Estimates for ideal, clean interfaces

Formula	Method	Remark	Work of separation [J m⁻²]
Fm-3m Rb2Se (111)/Pm-3m Ca3BiN (110)	ML-predicted r2SCAN+rVV10	-	0.5
Pm-3n Mo3Si (100)/Pm-3m LiTl (100)	ML-predicted r2SCAN+rVV10	-	2.4
C2/m TaSb2 (10-1)/Fm-3m K2Se (111)	ML-predicted r2SCAN+rVV10	this method failed a lab check: work of separation	0.4
Fd-3m YPt2 (111)/Pm-3m LiTl (111)	ML-predicted r2SCAN+rVV10	-	2.1
F-43m BeSe (111)A/P-31m InSiTe3 (0001)	ML-predicted r2SCAN+rVV10	-	0.4
R-3m MoB2 (10-11)/P63/mmc MoTe2 (0001)	ML-predicted r2SCAN+rVV10	this method failed a lab check: work of separation	1.4
Fm-3m Au (111)/P6/mmm ThNi2 (10-11)	ML-predicted r2SCAN+rVV10	-	3
F-43m AlAs(110) on F-43m TiNiSn(110)	ML-predicted r2SCAN+rVV10	-	2.5
Pm-3m HoHg (100)/Pm-3m ScPd3 (110)	ML-predicted r2SCAN+rVV10	-	3.7
Im-3m Fe (110)/R-3m Ba3Nb2O8 (0001)	ML-predicted r2SCAN+rVV10	this method failed a lab check: work of separation	0.4
I4/m Ti5Te4 (100)/R-3m CsICl2 (10-11)	ML-predicted r2SCAN+rVV10	this method failed a lab check: work of separation	1.6
P41212 TeO2 (110)/I41/a CaWO4 (112)	ML-predicted r2SCAN+rVV10	-	0.8